compound; symmetry; system; theory; work function Φ [eV]
Pd2Pt2Au; C2/c; (20-1) surface; ML-r2SCAN; 5.41